# Output of a DFT surrogate for real and hypothetical materials

## La$_{2}$InMgO (space group P4/mmm, #123), one magnesium and one indium atom with their lattice sites swapped, charge: 0
ML-DFT (r2SCAN) results
energy to exchange two nearby atoms: 1.46 eV

## SnPbO4 (space group Pnma), (210) surface, from the bulk band edges
ML-r2SCAN+rVV10 results
ionization potential: 7.74 eV

## lanthanum disilicate (101) surface (space group P4$_{3}$2$_{1}$2, #96)
ML-r2SCAN+rVV10 results
ionization potential: 5.80 eV

## In0.8125Al0.1875As0.1875P0.8125/Hg0.375Zn0.625Se on Hg0.375Zn0.625Se(001)
ML-HSE06 with spin–orbit coupling results
remark: this method failed a lab check
hole barrier from the first layer into the second: 0.10 eV